These notes report only estimates from a machine-learned model of what the named methods would give, not calculations or measurements. Some random noise has been added.

Property: pairing energy (neutral defects, isolated defects minus complex); system: a pair made of a Zn interstitial defect and a B atom occupying an Al lattice site in corundum (alumina); ML-predicted HSE06 value: 3.3 eV.
According to ML-predicted r2SCAN, the interfacial segregation energy for a substitutional nitrogen atom located at the Si (001)/HfRu boundary (remark: an idealized interface) equals -2.1 eV.
ML-predicted r2SCAN relaxed separation work (lower of the values for leaving the impurity on the film or on the substrate) for Ca (001) on Hf-terminated HfB2 (0001) with 6.4e14 atoms/cm² of chlorine between them (remark: not checked against measurements): 1.23 J m-2.
The value we adopt for the ML-predicted HSE06 full dissociation energy (cost of separating the cluster into a vacancy and individual dopants, all neutral) of the Sn3NV cluster in diamond-cubic Ge is 3.0 eV.
With ML-predicted HSE06, the binding energy E_b (> 0 is attractive) for neutral defects for vanadium at an interstitial site paired with a Mg atom occupying a Ti lattice site in rutile (TiO2) is 5.0 eV.
ML-predicted HSE06 complex binding energy (positive means attraction) for neutral pair from neutral constituents for a vacancy of Ca next to Pd on Ca's site in CaF2 (Fm-3m): about 5.9 eV.
For a system consisting of zinc at an interstitial site where Pd2Si (Fe2P type) meets SiGe (110) (remark: an idealized interface), the ML-predicted r2SCAN best-site segregation energy is about -2.1 eV.
